Machine-learning estimates for real and hypothetical materials (not simulated directly)

## BaAl₅Se₈ (F4̄3m)
ML-r²SCAN results
unscreened plasma energy of free electrons: 2.26 eV

## C₆H₁₄AgFN₂O₄ (P2₁/m)
ML-r2SCAN+rVV10 results
estimated gap slope with log volume: 0.53 eV

## Ni₇Co₂O₁₀ (Cm)
ML-r2SCAN+U results
Young's modulus: 252 GPa

## V5CrGe2 (P-4m2)
ML-r²SCAN results
vibrational free energy (600 K): -106 meV/atom